ML estimates (not calculations).

Crystal & Symmetry & System & Method & Remark & Result \\
\hline
WAg gate on a-HfO$_2$ & - & - & ML-DFT (r2SCAN) & a learned potential made the glass & unrelaxed work of separation 0.85 J/m² \\
monoclinic AlClMoO$_4$ & P2$_1$ & - & ML-DFT (r2SCAN) & without LO-TO splitting & top optical phonon 1027 cm⁻¹ \\
film of Mg$_2$Er on AlN(10-10) & - & - & ML-r²SCAN with HSE06 band edges & this method failed a lab check; 4f levels left out & electron barrier 2.46 eV \\
ScMo2 & Fd-3m & (311) surface & ML-DFT (r2SCAN) & - & surface energy 2.36 J/m² \\
trigonal BiGaS$_6$Te & P312 & - & ML-r²SCAN+rVV10 & - & shear modulus 19.8 GPa \\
monoclinic La$_2$NpSe$_5$ & C2 & - & ML-hybrid DFT (HSE06) & - & estimated band gap 1.49 eV \\
HfZr3Nb2Ni6 & Fm-3m & - & ML-DFT (r2SCAN) & - & bulk modulus 167 GPa \\
half-Heusler PtSnZr & - & Ca in an interstitial position & an ML model of the study of a defect (r²SCAN+rVV10, against HSE06's band edges) & further charges may be stable & defect's formation energy in mid-gap, under the growth that favours it 3.46 eV \\
BeSc2SnO6 & R3 & Be migration by the interstitial mechanism, charge: 2, path: the easiest & ML-r²SCAN on a learned potential's paths & - & migration barrier 1.41 eV \\
AgCoF3 & C2/m & - & ML-r²SCAN+U & - & mean electron mass 0.52 electron masses \\
Ba in Al at 400 K & - & - & ML-DFT (r2SCAN) & - & free energy of segregation to grain boundaries -2.27 eV \\
Sr3Sc2MoO9 & C2/m & (001) surface & ML-DFT (r2SCAN) & - & surface energy 1.25 J/m² \\
cubic MgNiPt & F-43m & Pt/Mg site exchange, charge: 0 & ML-DFT (r2SCAN) & - & energy to exchange two nearby atoms 1.53 eV \\
orthorhombic AlBaNO & Pca2$_1$ & - & ML-DFT (r2SCAN) & - & energy of formation -2.15 eV per atom \\
glassy Ge$_{45}$As$_{25}$Se$_{30}$ (at.%) & - & - & ML-r²SCAN+rVV10 & a learned potential made the glass & density 4.87 g/cm³ \\
cubic cesium auride & Fm-3m & vacancy on the Au sublattice & ML-r²SCAN with HSE06 band edges & further charges may be stable & transition level above valence band (0/-1) 2.64 eV \\